{"compound": "GaSb/GaAs₁₋ₓSbₓ (x = 0.75) interface on a (001) InAs substrate", "method": "ML-HSE06 + spin-orbit coupling", "remark": "this method failed a lab check", "CBM of the second layer relative to the first layer [eV]": -0.29}
{"compound": "MgS/AlₓGa₁₋ₓSb (x = 0.0625) interface on a (110) GaAs₀.₅P₀.₅ substrate", "method": "ML-HSE06 + spin-orbit coupling", "remark": "this method failed a lab check", "CBM of the second layer relative to the first layer [eV]": -0.47}
{"compound": "In₀.₁₂₅Al₀.₈₇₅As₀.₂₅Sb₀.₇₅/Al₀.₅₆₂₅Ga₀.₄₃₇₅As₀.₈₁₂₅P₀.₁₈₇₅ interface on a (001) GaAs substrate", "method": "ML-HSE06 + spin-orbit coupling", "remark": "this method failed a lab check", "CBM of the second layer relative to the first layer [eV]": 0.27}
{"compound": "GaSb/InₓAl₁₋ₓSb (x = 0.125) interface on a (001) ZnTe substrate", "method": "ML-HSE06 + spin-orbit coupling", "remark": "this method failed a lab check", "CBM of the second layer relative to the first layer [eV]": 0.32}
{"compound": "AlₓGa₁₋ₓN (x = 0.6875)/InₓAl₁₋ₓN (x = 0.1875) interface on a (101̄0) AlN substrate", "method": "ML-HSE06 + spin-orbit coupling", "remark": "this method failed a lab check", "CBM of the second layer relative to the first layer [eV]": -0.62}
{"compound": "Al0.125Ga0.875As/Si0.96875Sn0.03125 on Si0.8125Ge0.1875(001)", "method": "ML-HSE06 + spin-orbit coupling", "remark": "this method failed a lab check", "CBM of the second layer relative to the first layer [eV]": -0.43}
{"compound": "InAs₁₋ₓPₓ (x = 0.25)/InₓAl₁₋ₓAs (x = 0.875) interface on a (001) GaSb substrate", "method": "ML-HSE06 + spin-orbit coupling", "remark": "this method failed a lab check", "CBM of the second layer relative to the first layer [eV]": 0.05}
{"compound": "Al0.875Ga0.125As/In0.4375Al0.5625As on GaAs(110)", "method": "ML-HSE06 + spin-orbit coupling", "remark": "this method failed a lab check", "CBM of the second layer relative to the first layer [eV]": -0.09}
{"compound": "Si0.4375Ge0.4375Sn0.125/Si0.0625Ge0.84375Sn0.09375 on Si0.71875Ge0.1875Sn0.09375(001)", "method": "ML-HSE06 + spin-orbit coupling", "remark": "this method failed a lab check", "CBM of the second layer relative to the first layer [eV]": 0.10}
{"compound": "Ge/Si₁₋ₓGeₓ (x = 0.875) interface on a (110) GaAs substrate", "method": "ML-HSE06 + spin-orbit coupling", "remark": "this method failed a lab check", "CBM of the second layer relative to the first layer [eV]": -0.01}
{"compound": "In0.75Al0.25P/AlP0.4375Sb0.5625 on Si0.15625Ge0.84375(001)", "method": "ML-HSE06 + spin-orbit coupling", "remark": "this method failed a lab check", "CBM of the second layer relative to the first layer [eV]": -0.19}
{"compound": "In₀.₁₈₇₅Al₀.₆₈₇₅Ga₀.₁₂₅As/In₀.₂₅Ga₀.₇₅As₀.₇₅P₀.₂₅ interface on a (001) InP substrate", "method": "ML-HSE06 + spin-orbit coupling", "remark": "this method failed a lab check", "CBM of the second layer relative to the first layer [eV]": -0.58}
{"compound": "In₀.₆₂₅Al₀.₁₈₇₅Ga₀.₁₈₇₅As/Al₀.₉₃₇₅Ga₀.₀₆₂₅As₀.₅Sb₀.₅ interface on a (001) Al₀.₅₆₂₅Ga₀.₄₃₇₅As₀.₂₅Sb₀.₇₅ substrate", "method": "ML-HSE06 + spin-orbit coupling", "remark": "this method failed a lab check", "CBM of the second layer relative to the first layer [eV]": 0.81}
{"compound": "InₓGa₁₋ₓAs (x = 0.4375)/GaAs₁₋ₓSbₓ (x = 0.5) interface on a (001) ZnSe substrate", "method": "ML-HSE06 + spin-orbit coupling", "remark": "this method failed a lab check", "CBM of the second layer relative to the first layer [eV]": 0.55}
{"compound": "Zn0.8125Cd0.1875Te/Al0.75Ga0.25As on In0.625Ga0.375As(001)", "method": "ML-HSE06 + spin-orbit coupling", "remark": "this method failed a lab check", "CBM of the second layer relative to the first layer [eV]": -0.48}
{"compound": "GaAs0.6875Sb0.3125/Al0.75Ga0.25As0.8125P0.1875 on GaAs(110)", "method": "ML-HSE06 + spin-orbit coupling", "remark": "this method failed a lab check", "CBM of the second layer relative to the first layer [eV]": 0.07}